Formula  Space group  Method  Result
Ti4GaGe6Au  P-6m2  ML-r2SCAN  reflectance (633 nm) 54 %
C<sub>26</sub>H<sub>32</sub>N<sub>2</sub>O<sub>13</sub>  No. 5  ML-r2SCAN + SOC  conduction spin splitting coefficient α 0.002 eV Å